Formula	Space group	Case	Theory	Remark	Transition level above valence band (0/-1) [eV]
Al2 Ca2 O9 Zr2	Pbcn	substitutional Mg impurity at the Al site (Mg_{Al})	ML-r2SCAN with HSE06 band edges	further charges may be stable	1.43
O4 Pd1 Ti1	C2/m	Ti vacancy defect (Vac_{Ti})	ML-r2SCAN+rVV10 with HSE06 band edges	further charges may be stable	1.36
ZnRh₂O₄ (zinc rhodate)	Fd3̄m	Zn-on-Rh antisite defect (Zn_{Rh})	ML-HSE06	further charges may be stable	0.47
stannite Ag₂CdSnS₄	-	substitutional In impurity at the Sn site (In_{Sn})	ML-r2SCAN with HSE06 band edges	further charges may be stable	0.11
Cd3 Mg1 Te4	P4̄3m	substitutional Li impurity at the Cd site (Li_{Cd})	ML-r2SCAN+rVV10 with HSE06 band edges	further charges may be stable	0.13
La1 Lu3 O6	Ia3̄	substitutional N impurity at the O site (N_{O})	ML-r2SCAN with HSE06 band edges	further charges may be stable	2.22
Ca1 F5 Y1	C2/c	F vacancy defect (Vac_{F})	ML-r2SCAN with HSE06 band edges	further charges may be stable	8.36
BP (boron monophosphide)	F4̄3m	substitutional Se impurity at the P site (Se_{P})	ML-DD-RSH-CAM	further charges may be stable	2.41
Ba1 Cu2 Ge1 Te4	P3₁21	substitutional Mg impurity at the Cu site (Mg_{Cu})	ML-r2SCAN with HSE06 band edges	further charges may be stable	0.96
Lu5 S9 Sc1	P1̄	Sc-on-Lu antisite defect (Sc_{Lu})	ML-HSE06	further charges may be stable	2.81
Ba2 F2 O9 Ti4	C2/m	substitutional Cr impurity at the Ti site (Cr_{Ti})	ML-HSE06	further charges may be stable	1.91
SiO2	P3221	B on Si's site	ML-PBE0	further charges may be stable	2.53
orthorhombic Sr₂ScGaO₅	-	substitutional Ba impurity at the O site (Ba_{O})	ML-r2SCAN with HSE06 band edges	further charges may be stable	3.63
CdSiAs2	I-42d	O on As's site	ML-HSE06	further charges may be stable	0.85
Tl₂CrO₄ (thallous chromate)	Pnma	Cr vacancy defect (Vac_{Cr})	ML-HSE06	further charges may be stable	1.89
In1 S3 Si1	C2/m	substitutional C impurity at the S site (C_{S})	ML-r2SCAN+rVV10 with HSE06 band edges	further charges may be stable	0.88